Estimates, from a fitted model

Table. ML-estimated elastic constant c12 [GPa].
Yb0.8Ca0.2, 14.9
Ni₃Au, 152
Dy₃SiAs₃O₁₄, 67
GdMg₂SiPd, 47.7
Fe₀.₉Ni₀.₁, 128
Zr0.8Nb0.2B1.97 (P6/mmm), 66
CrN₂ (Fm3̄m), 166
NbMn₄Al₈, 41.1
HfSn₀.₈Si₀.₂O₄, 124
CaMg₂NiGe₂, 37.3
Eu₄As₂S, 13.5
LaAgO₂, 60
Mo₀.₅Sn₀.₅Br₂.₈₇, 8.1
Fe0.87Mn0.13 (Fm-3m), 108
Y0.9Sm0.1Zn, 45.1
CrBNi (Fm3̄m), 153
GaIO, 20.9
Hf2Yb2O7, 99
CrCoRu, 163
ScSn, 47.1
RbAuS₂, 12.1
Cs₃TiF₆ (Fm3̄m), 18.5
Ti₀.₆₈V₀.₃₂, 98
RbW3Cl19, 7.5
AsOs, 147
MnCrSbO₄, 80
P₂N (P3̄1m), 27.0
Na0.25Cs0.75, 2.33
Ge₀.₉₉Tl₀.₀₁, 43.9
Fe0.18Ni0.82, 151
W₅PC₂ (I4/mcm), 232
Tl₄CdBr₆, 13.5